Surrogate-model predictions

compound; functional; remark; work of separation [J m⁻²]
P42/mnm TaO2(110) on Pm-3m ScAl3(111); estimated r²SCAN+rVV10; -; 1.87
Re(0001) on La2O3(0001) (A-type sesquioxide structure); estimated r²SCAN+rVV10; this method failed a lab check: a work of adhesion's change between two substrates; 1.41
P4/mmm FePd(001) on Im-3m Nb(100); estimated r²SCAN+rVV10; -; 4.68
film of rhombohedral RbErS2(0001) on rhombohedral Sr2NI(11-20); estimated r²SCAN+rVV10; -; 0.32
Pm-3m PdCu3(111) on P63/mmc SrAgP(0001); estimated r²SCAN+rVV10; this method failed a lab check: work of separation; 1.79
film of cubic HfN(100) on tetragonal ZrSiO4(110); estimated r²SCAN+rVV10; this method failed a lab check: work of separation; 1.35
film of tetragonal Cu2S(102) on trigonal MgBr2(0001); estimated r²SCAN+rVV10; -; 0.23
P63mc MgTe(10-10) on R-3c MgCO3(10-14); estimated r²SCAN+rVV10; -; 0.59
film of orthorhombic Pt2Ge3(001) on orthorhombic NiGe(001); estimated r²SCAN+rVV10; -; 3.24
Ir(111)–YB-terminated YB2(11−21) (aluminium diboride type) interface; estimated r²SCAN+rVV10; this method has passed no lab check, and failed one on pairs that react; 4.56
film of tetragonal Gd2BiO2(001) on trigonal AgScSe2(10-14); estimated r²SCAN+rVV10; this method failed a lab check: work of separation; 2.11
film of cubic VIr3(100) on orthorhombic Cu3Al(021); estimated r²SCAN+rVV10; -; 4.4
film of rhombohedral KErTe2(0001) on orthorhombic SrCaSn(001); estimated r²SCAN+rVV10; -; 0.58
film of orthorhombic Ga(111) on orthorhombic IrSi(101); estimated r²SCAN+rVV10; -; 2.41
film of W(100) (Im-3m) on orthorhombic Ag3Sn(001); estimated r²SCAN+rVV10; -; 3.39
film of orthorhombic NiGe(011) on orthorhombic Rb2Se3(110); estimated r²SCAN+rVV10; this method failed a lab check: work of separation; 0.58
Fddd RuAl2(101) on R-3c InF3(10-14); estimated r²SCAN+rVV10; -; 2.2
film of hexagonal Tm(10-11) on orthorhombic MoP2(010); estimated r²SCAN+rVV10; -; 3.56
film of cubic LaRu2(110) on hexagonal Ta2GaC(0001); estimated r²SCAN+rVV10; -; 4.72
film of cubic Ni(100) on cubic SrO(100); estimated r²SCAN+rVV10; this method failed a lab check: work of separation; 0.94
film of hexagonal Pm(0001) on tetragonal Nb4O5(201); estimated r²SCAN+rVV10; -; 2.32
film of orthorhombic SrRuO3(010) on cubic Fe4N(110); estimated r²SCAN+rVV10; -; 4.18
Fm-3m InTe(100) on I4/mmm Ba2PbO4(001); estimated r²SCAN+rVV10; this method failed a lab check: work of separation; 1.12
P63/mmc NiSb(10-11) on F-43m GaAs(100); estimated r²SCAN+rVV10; this method failed a lab check: work of separation; 1.74
film of cubic ZrN(100) on cubic Pt(100); estimated r²SCAN+rVV10; -; 4.32
film of cubic LaNi2(100) on W(100) (Im-3m); estimated r²SCAN+rVV10; -; 4.01
film of tetragonal TaTe4(100) on cubic Pt(110); estimated r²SCAN+rVV10; -; 1.98
P4/mmm TiAl(101) on Pm-3m MgPd(111); estimated r²SCAN+rVV10; -; 3.14
film of tetragonal TiAl(001) on cubic Co2MnSi(111); estimated r²SCAN+rVV10; -; 5.23
film of orthorhombic Sr2GeSe4(100) on cubic SnF3(110); estimated r²SCAN+rVV10; -; 0.69
film of tetragonal Ti5Si4(101) on orthorhombic Ag2BaSnS4(001); estimated r²SCAN+rVV10; this method failed a lab check: work of separation; 2.3
film of tetragonal WSi2(001) on orthorhombic Ru5Si3(010); estimated r²SCAN+rVV10; -; 4.15